Surrogate-model predictions for materials that may not exist (not first-principles results):

compound & space group & case & method & remark & result \\
\hline
orthorhombic CaWO$_{4}$ & Cmme & (221) slab & ML-r2SCAN+U & - & ionization energy 7.66 eV \\
amorphous Si56Ge28Mg16 oxide & - & - & ML-r2SCAN+rVV10 & a learned potential made the glass & energy of formation from the elements -2.59 eV/atom \\
ThGa4C4 & I4/m & (130) surface & ML-DFT-r2SCAN & - & E$_{ads}$(C) from r2SCAN 2.60 eV \\
NiPd/a-SiO$_{2}$ interface & - & - & ML-DFT-r2SCAN & a learned potential made the glass; this method failed a lab check & effective work function 4.60 eV \\
orthorhombic KBaVO$_{4}$ & P2$_{1}$2$_{1}$2$_{1}$ & - & ML-DFT-HSE06 & - & estimated band gap 5.64 eV \\
Ba8Sr7Sn8S31 & P21/m & - & ML-r2SCAN+rVV10 & - & conduction-band effective mass 0.67 m₀ \\
amorphous Sb40Se45S15 & - & - & ML-r2SCAN+rVV10 & a learned potential made the glass & Young's modulus 19.5 GPa \\
KNb$_{0.75}$Sb$_{0.25}$O$_{3}$/NaNbO$_{3}$, (001) orientation, at the in-plane lattice constant of SrHf$_{0.5}$Ti$_{0.5}$O$_{3}$ & - & - & an ML model of a dielectric-dependent hybrid + SOC & this method failed a lab check & ΔE$_{c}$ (NaNbO$_{3}$ relative to KNb$_{0.75}$Sb$_{0.25}$O$_{3}$) 0.18 eV \\
tetragonal LiCeF$_{4}$ & I4$_{1}$/a & - & ML-r2SCAN+U and HSE06 & - & electronic part of the relative permittivity (ε$_{el}$) 2.31 \\
tetragonal AgLu$_{5}$Se$_{8}$ & P4$_{2}$/mnm & - & ML-DFT-HSE06 & - & electronic part of the relative permittivity (ε$_{el}$) 6.28 \\
Ru(0001) on ZrSi(210) (FeB structure) & - & - & ML-r2SCAN+rVV10 & this method failed a lab check & interfacial cleavage energy 4.24 J/m² \\
P-3m1 TiS2(0001) on R-3m SrZrN2(10-14) & - & - & ML-r2SCAN+rVV10 with HSE06 band edges & - & ΔE$_{v}$ (TiS$_{2}$ relative to SrZrN$_{2}$) -0.04 eV \\
Mg$_{0.25}$Zn$_{0.75}$O/Al$_{0.0625}$Ga$_{0.9375}$N, (0001) orientation, at the in-plane lattice constant of ZnO & - & - & ML-HSE06 + SOC & this method failed a lab check & ΔE$_{v}$ (Mg$_{0.25}$Zn$_{0.75}$O relative to Al$_{0.0625}$Ga$_{0.9375}$N) -0.14 eV \\
scheelite-type RbReO$_{4}$ & - & (101) slab, from the bulk band edges & ML-DFT-HSE06 & - & ionization energy 7.87 eV \\
monoclinic ZrTaRu$_{2}$Si$_{2}$ & Pm & - & ML-DFT-r2SCAN & - & E$_{f}$ -0.77 eV/atom \\
hexagonal MgInSiN$_{3}$ & P6$_{1}$ & - & ML-DFT-r2SCAN & - & effective mass of holes 2.25 m₀ \\
tetragonal ScCo$_{4}$As$_{2}$ & P4$_{2}$/mnm & (100) slab & ML-DFT-r2SCAN & - & E$_{surf}$ 1.60 J/m² \\
orthorhombic PtGe$_{2}$ & Pnnm & germanium–platinum anti-site defect pair, charge: 0 & ML-DFT-r2SCAN & - & energy cost of swapping two nearby atoms 2.31 eV \\
tetragonal Li$_{4}$GeNi$_{3}$ & P4mm & - & ML-DFT-r2SCAN & - & shear modulus 34.9 GPa \\
trigonal Fe$_{24}$Pd$_{7}$PtO$_{8}$ & P312 & - & ML-DFT-PBEsol & - & room-temperature resistivity 48 μΩ cm \\
amorphous Ge15Se71Te14 & - & - & an ML model of a learned potential & - & mass density 4.31 g/cc \\
tetragonal Ta$_{6}$MoFe & P-4n2 & - & ML-DFT-r2SCAN & - & Drude plasma energy ħΩ_p 4.22 eV \\
trigonal CaMgMo$_{2}$N$_{4}$ & P-3m1 & - & ML-DFT-r2SCAN & - & ion-clamped dielectric constant (r²SCAN) 11.9 \\
monoclinic HfCl$_{3}$ & C2/c & - & ML-r2SCAN+rVV10 & - & E$_{f}$ -2.04 eV/atom \\